A fitted model's guesses for real and hypothetical materials.

[ML-r2SCAN] ZnGa3Al4 (Imm2) (remark: without LO-TO splitting): highest zone-center phonon = 290 cm⁻¹